| compound | functional | remark | effective gate work function φm,eff [eV] |
|---|---|---|---|
| amorphous HfO2/crystalline ZnRh interface, with 7 interfacial O atoms per nm² | ML-r2SCAN | a learned potential made the glass; this method failed a lab check | 5.4 |
| amorphous Al2O3/BiOs interface | ML-r2SCAN | a learned potential made the glass; this method failed a lab check | 4.2 |
| Sb3Y on amorphous ZrO2 with 2 O/nm² between them | ML-r2SCAN | a learned potential made the glass; this method failed a lab check | 4.1 |
| amorphous Al2O3/VRe interface | ML-r2SCAN | a learned potential made the glass; this method failed a lab check | 4.0 |
| amorphous Al2O3/Al3Pb interface, with 7 interfacial O atoms per nm² | ML-r2SCAN | a learned potential made the glass; this method failed a lab check | 3.8 |
| amorphous Al2O3/Pd3Nb interface | ML-r2SCAN | a learned potential made the glass; this method failed a lab check | 4.6 |
| amorphous HfO2/crystalline PtTa interface | ML-r2SCAN | a learned potential made the glass; this method failed a lab check | 4.2 |
| amorphous ZrO2/Co3Zr interface, with 2 interfacial O atoms per nm² | ML-r2SCAN | a learned potential made the glass; this method failed a lab check | 4.0 |
| amorphous HfO2/crystalline W3TiN4 interface, with 2 interfacial O atoms per nm² | ML-r2SCAN | a learned potential made the glass; this method failed a lab check | 4.2 |
| crystalline AgNi on amorphous HfO2 with 7 O/nm² between them | ML-r2SCAN | a learned potential made the glass; this method failed a lab check | 5.8 |
| amorphous ZrO2/Mg3Be interface | ML-r2SCAN | a learned potential made the glass; this method failed a lab check | 3.6 |
| Lu3Y on amorphous ZrO2 | ML-r2SCAN | a learned potential made the glass; this method failed a lab check | 3.6 |
| amorphous ZrO2/crystalline Ba3Ag interface | ML-r2SCAN | a learned potential made the glass; this method failed a lab check | 3.5 |
| amorphous Al2O3/SbTa interface, with 7 interfacial O atoms per nm² | ML-r2SCAN | a learned potential made the glass; this method failed a lab check | 5.1 |
| amorphous ZrO2/largely disordered BaPt interface | ML-r2SCAN | a learned potential made the glass; this method failed a lab check | 3.5 |
| amorphous HfO2/crystalline MgN interface, with 7 interfacial O atoms per nm² | ML-r2SCAN | a learned potential made the glass; this method failed a lab check | 4.2 |